Estimates for ideal, clean interfaces

Im-3m W(100) on C2/m In2Ge2O7(110); ML-estimated r2SCAN+rVV10 (remark: this method failed a lab check: work of separation); work of separation 3.05 J m⁻²
Im-3m W(110) on Pm-3m MgAg(111); ML-estimated r2SCAN+rVV10; work of separation 3.12 J m⁻²
Bi(0001) (R3̄m)/Cr(100) (Im3̄m); ML-estimated r2SCAN+rVV10; work of separation 1.49 J m⁻²
VB(010) (Cmcm)/ZrNi₃(101̄0) (P6₃/mmc); ML-estimated r2SCAN+rVV10; work of separation 5.13 J m⁻²
P63/mmc Ta2GaC(0001) on P-3m1 Ge2Sb2Te5(0001); ML-estimated r2SCAN+rVV10 (remark: this method failed a lab check: work of separation); work of separation 2.42 J m⁻²
Pb₂O₃(100) (P2₁/c)/CdTe(110) (F4̄3m); ML-estimated r2SCAN+rVV10; work of separation 0.49 J m⁻²
Nb₂GaC(0001) (P6₃/mmc)/OsSb₂(010) (Pnnm); ML-estimated r2SCAN+rVV10 (remark: this method failed a lab check: work of separation); work of separation 3.24 J m⁻²
MgAu(111) (Pm3̄m)/Ba₂CaWO₆(101) (I4/m); ML-estimated r2SCAN+rVV10 (remark: this method failed a lab check: work of separation); work of separation 1.69 J m⁻²
HoHg(111) (Pm3̄m)/GaSb(110) (F4̄3m); ML-estimated r2SCAN+rVV10 (remark: this method failed a lab check: work of separation); work of separation 1.87 J m⁻²
V₅Si₃(110) (I4/mcm)/PbCl₂(100) (Pnma); ML-estimated r2SCAN+rVV10 (remark: this method failed a lab check: work of separation); work of separation 1.78 J m⁻²
LiPd(101̄1) (P6̄m2)/Mo₅Si₃(100) (I4/mcm); ML-estimated r2SCAN+rVV10; work of separation 2.92 J m⁻²
GaAs(110) (F4̄3m)/AlInAs₂(112) (P4̄m2) [zincblende (110)]; ML-estimated r2SCAN+rVV10; work of separation 1.66 J m⁻²
CaZn₂As₂(101̄1) (P3̄m1)/Sr₂NBr(101̄4) (R3̄m); ML-estimated r2SCAN+rVV10; work of separation 0.91 J m⁻²
Pb(111) on CeO2(110) (fluorite structure); ML-estimated r2SCAN+rVV10 (remark: this method failed a lab check: a work of adhesion's change between two substrates); work of separation 0.92 J m⁻²
TaAs₂(201̄) (C2/m)/PtSn₂(111) (Fm3̄m); ML-estimated r2SCAN+rVV10; work of separation 1.23 J m⁻²
Pm-3n Nb3Ge(110) on Fm-3m Pd(111); ML-estimated r2SCAN+rVV10; work of separation 5.14 J m⁻²
Pm-3m Ba3SnO(111) on R-3m Bi3Se4(0001); ML-estimated r2SCAN+rVV10; work of separation 1.53 J m⁻²
Co(0001) (P6₃/mmc)/ZnSnF₆(112̄0) (R3̄); ML-estimated r2SCAN+rVV10 (remark: this method failed a lab check: work of separation); work of separation 0.87 J m⁻²
WN(101̄0) (P6̄m2)/NbC(100) (Fm3̄m); ML-estimated r2SCAN+rVV10; work of separation 1.06 J m⁻²
Au(111)/ZrN(110) interface; ML-estimated r2SCAN+rVV10 (remark: this method has passed no lab check, and failed one on pairs that react); work of separation 2.88 J m⁻²
Im-3m W(100) on Pm-3m VRh3(110); ML-estimated r2SCAN+rVV10; work of separation 5.87 J m⁻²
LiPb(112̄0) (R3̄m)/FeSe₂(010) (Pnnm); ML-estimated r2SCAN+rVV10 (remark: this method failed a lab check: work of separation); work of separation 0.99 J m⁻²
Ca₂SnO₄(010) (Pbam)/K₃As(0001) (P6₃/mmc); ML-estimated r2SCAN+rVV10; work of separation 1.19 J m⁻²
TiSi₂(010) (Cmcm)/LaZn(110) (Pm3̄m); ML-estimated r2SCAN+rVV10; work of separation 2.67 J m⁻²
Pt₅Se₄(001) (P2₁/c)/Zr₅Al₃C(101̄0) (P6₃/mcm); ML-estimated r2SCAN+rVV10; work of separation 2.77 J m⁻²
NbTe₂(201̄) (C2/m)/Mo₂GaC(0001) (P6₃/mmc); ML-estimated r2SCAN+rVV10; work of separation 2.21 J m⁻²
Cu₃Ge(100) (Pmmn)/Zr₃Ge(100) (P4₂/n); ML-estimated r2SCAN+rVV10; work of separation 3.15 J m⁻²
RbH(100) (Fm3̄m)/LaSeF(101̄0) (P6₃/mmc); ML-estimated r2SCAN+rVV10; work of separation 0.52 J m⁻²
ZrGe₂(010) (Cmcm)/InSb(110) (F4̄3m); ML-estimated r2SCAN+rVV10 (remark: this method failed a lab check: work of separation); work of separation 1.21 J m⁻²
Co₂Al₉(001) (P2₁/c)/LiRhO₂(101̄4) (R3̄m); ML-estimated r2SCAN+rVV10 (remark: this method failed a lab check: work of separation); work of separation 3.81 J m⁻²
Cd(0001)/La₂SiO₅(1̄01) interface; ML-estimated r2SCAN+rVV10 (remark: this method failed a lab check: a work of adhesion's change between two substrates); work of separation 0.54 J m⁻²
Fm-3m TbAs(100) on Pm-3m Ni3Si(110); ML-estimated r2SCAN+rVV10; work of separation 2.7 J m⁻²